| Compound | Space group | Functional | Remark | Result |
|---|---|---|---|---|
| CaAu2PS4 | I-42m, tetragonal | ML-DFT-r2SCAN | - | predicted VBM–CBM gap 0.00 eV |
| hexagonal Ti2AlC (0001) contact to perovskite YScO3 (001) | - | ML-r2SCAN+rVV10 with HSE06 band edges | this method failed a lab check | barrier height ΦBn 1.70 eV |